In place of calculations or measurements, all entries below give a machine-learned model's estimate of what the named method would yield. Some random noise has been added.

The binding energy (positive if they attract) (between neutral defects) obtained with surrogate DFT-HSE06 for the Cu_i–S_O center in quartz-type GeO2 is -0.4 eV.
Surrogate DFT-HSE06 puts the binding energy (neutral pair from neutral constituents, positive = bound) for the Ni-Pt pair (Ni_i–Pt_i) in corundum (aluminium oxide) at 2.03 eV.
The predicted binding energy Eb (neutral pair from neutral constituents, positive = bound) for the (V_O–Pd_Sc) defect complex in cubic Sc2O3, using surrogate DFT-HSE06, is about 1.8 eV.
Within the surrogate DFT-HSE06 approximation, the E_bind (positive means attraction) for neutral defects for a vacancy of La next to interstitial Cu in hexagonal La2O3 (P-3m1) takes the value about 5.47 eV.
Next is a cobalt atom occupying a titanium lattice site neighboring an interstitial vanadium atom in rutile (TiO2), where surrogate DFT-HSE06 puts the association energy (neutral defects, positive means attraction) at 3.4 eV.
The predicted binding energy Eb for neutral defects (> 0 is attractive) for interstitial Hf next to interstitial N in zinc-blende AlAs (F-43m), using surrogate DFT-HSE06, is 2.9 eV.
For a defect pair of the O self-interstitial and a Pd interstitial defect ($\mathrm{O_{i}}$–$\mathrm{Pd_{i}}$) in sinoite (Si$_2$N$_2$O), the pair binding energy (neutral defects, positive = bound) expected from surrogate DFT-HSE06 is about 3.1 eV.
Within surrogate DFT-HSE06, the E_bind for neutral defects (positive = bound) for H on O's site next to N on O's site in alpha-SnO (P4/nmm) comes to 0.6 eV.
Next is the vacancy–Sc complex (VO–ScGa) in monoclinic gallium oxide, where surrogate DFT-HSE06 puts the binding energy Eb for neutral pair from neutral constituents (> 0 is attractive) at -0.7 eV.
For a defect pair of chlorine at an interstitial site and selenium replacing sulfur in cubic SZn, surrogate DFT-HSE06 gives the binding energy (energy cost of separating the pair) for neutral defects as 0.8 eV.
The predicted binding energy (positive if they attract) (between neutral defects) for a nearest-neighbor Fe_i–Hf_i pair in monoclinic hafnium oxide, using surrogate DFT-HSE06, is 0.0 eV.
Using surrogate DFT-HSE06, we find that the binding energy (positive if they attract) (between neutral defects) for the Na–Si complex (Naᵢ–Si(Se)) in 2H-tungsten diselenide is 0.9 eV.
If you need the pair binding energy (neutral defects, energy released on pairing) for the Hf–Co complex (Hf_{i}–Co_{Cu}) in cuprite dicopper oxide, surrogate DFT-HSE06 gives 1.05 eV.
